Estimated by a model fitted to DFT

cubic La(100) on top of NaCl-type KI(100) was studied in ML-estimated r2SCAN+rVV10 (remark: this method failed a lab check: work of separation), where its W$_{sep}$ equals 0.36 J/m2.